Estimates for ideal, clean interfaces

We ran estimated r²SCAN+rVV10 on a film of ZnRh2O4(100) (Fd-3m) on PdSe2(001) (Pbca) and found that its W_sep is 1.06 J/m².

We ran estimated r²SCAN+rVV10 on a film of B13C2(01-15) (R-3m) on Ta2C(0001) (P-3m1) and found that its W_sep is 4.69 J/m².

We ran estimated r²SCAN+rVV10 on Pm-3m TiRu(110) on P213 CoSi(100) and found that its W_sep is 4.59 J/m².

We ran estimated r²SCAN+rVV10 on a film of Nb2GaC(0001) (P6_3/mmc) on YPt2(111) (Fd-3m) and found that its W_sep is 4.92 J/m².

When a film of TaP(101) (I4_1md) on Pt2Si3(0001) (P6_3/mmc) is calculated with estimated r²SCAN+rVV10, the W_sep is 2.7 J/m².

We ran estimated r²SCAN+rVV10 on Fd-3m YRh2(111) on Fd-3m NdPt2(111) and found that its W_sep is 4.29 J/m².

We ran estimated r²SCAN+rVV10 on a film of ThGe(100) (Fm-3m) on V2AlC(10-10) (P6_3/mmc) and found that its W_sep is 1.76 J/m².

We ran estimated r²SCAN+rVV10 on a film of MgS(100) (Fm-3m) on NdSe2(100) (P2_1/c) and found that its W_sep is 0.42 J/m².

We ran estimated r²SCAN+rVV10 on a film of Mn2Au(001) (I4/mmm) on LiTl(111) (Pm-3m) and found that its W_sep is 1.99 J/m².

When a film of Nb3Ge(111) (Pm-3n) on Ti3Se4(10-10) (P6_3/m) is calculated with estimated r²SCAN+rVV10, the W_sep is 2.11 J/m².

When a film of AlN(10-10) (P6_3mc) on CdAs2O6(10-12) (P-31m) is calculated with estimated r²SCAN+rVV10, the W_sep is 2.07 J/m².

When R-3m RbTmS2(10-14) on P21 Te2O5(001) is calculated with estimated r²SCAN+rVV10, the W_sep is 0.65 J/m².

We ran estimated r²SCAN+rVV10 on a film of Zr2Si(211) (I4/mcm) on Co2Si(101) (Pnma) and found that its W_sep is 4.56 J/m².

When Au(111) on a Mo-terminated cubic perovskite-type SrMoO3(001) substrate is calculated with estimated r²SCAN+rVV10 (remark: this method has passed no lab check, and failed one on pairs that react), the W_sep is 1.59 J/m².

We ran estimated r²SCAN+rVV10 on a film of Ba2ZrO4(001) (I4/mmm) on TlInTe2(110) (I4/mcm) and found that its W_sep is 0.42 J/m².

We ran estimated r²SCAN+rVV10 on a film of FeNi(101) (P4/mmm) on Sm2O2Te(101) (I4/mmm) (remark: this method failed a lab check: work of separation) and found that its W_sep is 1.52 J/m².

When a film of Ta2C(01-11) (P-3m1) on MgF2(100) (P4_2/mnm) is calculated with estimated r²SCAN+rVV10 (remark: this method failed a lab check: work of separation), the W_sep is 0.66 J/m².

When a film of Ti2GaN(0001) (P6_3/mmc) on MgS(100) (Fm-3m) is calculated with estimated r²SCAN+rVV10 (remark: this method failed a lab check: work of separation), the W_sep is 1.87 J/m².

We ran estimated r²SCAN+rVV10 on a film of YSb(100) (Fm-3m) on Mg(0001) (P6_3/mmc) and found that its W_sep is 0.94 J/m².

We ran estimated r²SCAN+rVV10 on P-3m1 Ta2C(01-11) on Fm-3m Au(110) and found that its W_sep is 3.03 J/m².

We ran estimated r²SCAN+rVV10 on Fm-3m YB12(111) on Fm-3m HfB12(111) and found that its W_sep is 6.63 J/m².

When a film of NbSe2(0001) (P6_3/mmc) on ZrH2(101) (I4/mmm) is calculated with estimated r²SCAN+rVV10, the W_sep is 1.44 J/m².

We ran estimated r²SCAN+rVV10 on La(001) on an YB-terminated aluminium diboride-type YB2(11−21) substrate (remark: this method has passed no lab check, and failed one on pairs that react) and found that its W_sep is 2.33 J/m².

We ran estimated r²SCAN+rVV10 on a film of W2B(101) (I4/mcm) on SiO2(10-10) (P3_221) (remark: this method failed a lab check: work of separation) and found that its W_sep is 2.99 J/m².

We ran estimated r²SCAN+rVV10 on a film of Ir3Si4(100) (Pnma) on RbAgO(110) (I4/mmm) (remark: this method failed a lab check: work of separation) and found that its W_sep is 0.64 J/m².

When Fm-3m TaN(100) on I-42d AgAlTe2(110) is calculated with estimated r²SCAN+rVV10 (remark: this method failed a lab check: work of separation), the W_sep is 1.02 J/m².

When Pm-3m FeCo(110) on Pm-3m RbGeI3(110) is calculated with estimated r²SCAN+rVV10 (remark: this method failed a lab check: work of separation), the W_sep is 1.53 J/m².

We ran estimated r²SCAN+rVV10 on a film of GeO2(10-10) (P3_121) on AlAs(110) (F-43m) and found that its W_sep is 2.27 J/m².

When a film of TmIn3(100) (Pm-3m) on V3B2(100) (P4/mbm) is calculated with estimated r²SCAN+rVV10, the W_sep is 3.27 J/m².

We ran estimated r²SCAN+rVV10 on a film of Os(10-11) (P6_3/mmc) on Ba4Sb2O(101) (I4/mmm) (remark: this method failed a lab check: work of separation) and found that its W_sep is 1.85 J/m².

We ran estimated r²SCAN+rVV10 on a film of ErAuSn(110) (F-43m) on K2S(111) (Fm-3m) and found that its W_sep is 0.59 J/m².

When a film of NdS(100) (Fm-3m) on NbO(100) (Pm-3m) is calculated with estimated r²SCAN+rVV10, the W_sep is 2.4 J/m².